Properties predicted by machine learning for possibly hypothetical materials

Task: estimate the ML-DFT (r2SCAN) result for hexagonal Sr₂Y₃Hf₆Sc₄Ni₅ (space group P6/mmm).
Answer: bulk modulus 61 GPa